Estimates for ideal, clean interfaces

When a PtGe(001) [Pnma]/Zr5Te4(110) [I4/m] stack is calculated with ML-r2SCAN+rVV10, the work of separation is 1.31 J/m².

We ran ML-r2SCAN+rVV10 on Fm-3m LuS(100) on Pm-3m TiRe(100) and found that its work of separation is 2.86 J/m².

When Pnma ZrGe(001) on Pmn21 WTe2(001) is calculated with ML-r2SCAN+rVV10, the work of separation is 0.75 J/m².

When a MnAs(10-11) [P63/mmc]/MoS2(0001) [R3m] stack is calculated with ML-r2SCAN+rVV10 (remark: this method failed a lab check: work of separation), the work of separation is 0.55 J/m².

We ran ML-r2SCAN+rVV10 on a BaNbO3(100) [Pm-3m]/Co(110) [Fm-3m] stack and found that its work of separation is 2.68 J/m².

When a Tm(10-10) [P63/mmc]/NaN3(01-12) [R-3m] stack is calculated with ML-r2SCAN+rVV10 (remark: this method failed a lab check: work of separation), the work of separation is 1.33 J/m².

We ran ML-r2SCAN+rVV10 on Fm-3m NaI(100) on R-3m NaYS2(10-14) and found that its work of separation is 0.27 J/m².

When a ThN(100) [Fm-3m]/SrHg(110) [Pm-3m] stack is calculated with ML-r2SCAN+rVV10, the work of separation is 1.19 J/m².

We ran ML-r2SCAN+rVV10 on I4/mmm Hf3Te2(001) on Pnma Pd3B(001) and found that its work of separation is 1.04 J/m².

We ran ML-r2SCAN+rVV10 on P-3m1 SiTe2(01-11) on Fm-3m HfB12(100) and found that its work of separation is 1.49 J/m².

When a NbIr3(111) [Pm-3m]/Pd(111) [Fm-3m] stack is calculated with ML-r2SCAN+rVV10, the work of separation is 5.01 J/m².

When a NbN(10-10) [P-6m2]/VIr3(100) [Pm-3m] stack is calculated with ML-r2SCAN+rVV10, the work of separation is 3.63 J/m².